# Neural-network predictions for real and hypothetical materials (not simulated directly)

When 1L MoSi2N4 supported on copper (111) is calculated with ML-r2SCAN+rVV10, the unrelaxed work of adhesion is 0.44 J m-2.
When 1L gallium(II) sulfide supported on titanium (10-11) is calculated with ML-r2SCAN+rVV10, the unrelaxed work of adhesion is 6.29 J m-2.
We ran ML-r2SCAN+rVV10 on 1L bismuth telluride supported on cobalt disilicide (110) and found that its unrelaxed work of adhesion is 1.11 J m-2.
When 1L antimonene supported on tantalum nitride (110) is calculated with ML-r2SCAN+rVV10, the unrelaxed work of adhesion is 2.48 J m-2.